# Output of a DFT surrogate for known or invented materials

TaAl₃/AlN(101̄0) metal-semiconductor junction by ML-r2SCAN with HSE06 band edges (remark: this method failed a lab check) => p-type barrier height 3.29 eV
Mg on O-terminated diamond(001) by ML-r2SCAN with HSE06 band edges (remark: this method failed a lab check) => p-type barrier height 1.58 eV
CaMg₂/AlN(0001) metal-semiconductor junction by ML-r2SCAN with HSE06 band edges (remark: this method failed a lab check) => p-type barrier height 3.30 eV
Zr₅Te₄/AlN(0001̄) metal-semiconductor junction by ML-r2SCAN with HSE06 band edges (remark: this method failed a lab check) => p-type barrier height 3.31 eV
ScGa₂/GaN(0001) metal-semiconductor junction by ML-r2SCAN with HSE06 band edges (remark: this method failed a lab check) => p-type barrier height 2.35 eV
ZrSi₂/GaN(0001) metal-semiconductor junction by ML-r2SCAN with HSE06 band edges (remark: this method failed a lab check) => p-type barrier height 2.56 eV
ZrNi/GaN(0001̄) metal-semiconductor junction by ML-r2SCAN with HSE06 band edges (remark: this method failed a lab check) => p-type barrier height 2.64 eV
TiAl3 on diamond(110) by ML-r2SCAN with HSE06 band edges (remark: this method failed a lab check) => p-type barrier height 0.97 eV